Approximate values from a learned model for real and hypothetical materials

| formula | symmetry | theory | elastic shear modulus [GPa] |
|---|---|---|---|
| PbTl$_5$Si$_3$ | P2$_1$/m, monoclinic | ML-DFT (r2SCAN) | 9.3 |